Within ML-r2SCAN, a-Al0.5Sc0.43Si0.07O1.535 (remark: a learned potential made the glass) is found to have a formation energy per atom (ΔE_f) of -3.34 eV per atom.
a-Ge23Se13Si9Te55 was studied in ML-r2SCAN+D3 (remark: a learned potential made the glass), where its formation energy per atom (ΔE_f) equals -0.01 eV per atom.
amorphous As59Se4Te37 was studied in ML-r2SCAN+D3 (remark: a learned potential made the glass), where its formation energy per atom (ΔE_f) equals 0.12 eV per atom.
a-Sr0.43Y0.3Si0.27O1.42 was studied in ML-r2SCAN (remark: a learned potential made the glass), where its formation energy per atom (ΔE_f) equals -3.34 eV per atom.
amorphous Si20Ga43Se37 was studied in ML-r2SCAN+D3 (remark: a learned potential made the glass), where its formation energy per atom (ΔE_f) equals -0.37 eV per atom.
a-As18Ge29S37Se4Si12 was studied in ML-r2SCAN+D3 (remark: a learned potential made the glass), where its formation energy per atom (ΔE_f) equals -0.20 eV per atom.
As26Ga74 metallic glass was studied in ML-r2SCAN+D3 (remark: a learned potential made the glass), where its formation energy per atom (ΔE_f) equals -0.44 eV per atom.
Within ML-r2SCAN, amorphous Si53Sc47 oxide (remark: a learned potential made the glass) is found to have a formation energy per atom (ΔE_f) of -3.24 eV per atom.
a-Si0.47Y0.3Sc0.23O1.735 was studied in ML-r2SCAN (remark: a learned potential made the glass), where its formation energy per atom (ΔE_f) equals -3.36 eV per atom.
amorphous Si10Te81Se9 was studied in ML-r2SCAN+D3 (remark: a learned potential made the glass), where its formation energy per atom (ΔE_f) equals 0.05 eV per atom.
a-S78Si22 was studied in ML-r2SCAN+D3 (remark: a learned potential made the glass), where its formation energy per atom (ΔE_f) equals -0.41 eV per atom.
Within ML-r2SCAN+D3, a-Ge47Se53 (remark: a learned potential made the glass) is found to have a formation energy per atom (ΔE_f) of -0.15 eV per atom.
Within ML-r2SCAN+D3, amorphous Si14Ge12Te31Se43 (remark: a learned potential made the glass) is found to have a formation energy per atom (ΔE_f) of -0.15 eV per atom.
a-As4Ge12Se10Si14Te60 was studied in ML-r2SCAN+D3 (remark: a learned potential made the glass), where its formation energy per atom (ΔE_f) equals 0.01 eV per atom.
amorphous Ge14Se72Te14 was studied in ML-r2SCAN+D3 (remark: a learned potential made the glass), where its formation energy per atom (ΔE_f) equals -0.03 eV per atom.
Within ML-r2SCAN+D3, a-Ga14Ge35Si14Te37 (remark: a learned potential made the glass) is found to have a formation energy per atom (ΔE_f) of -0.02 eV per atom.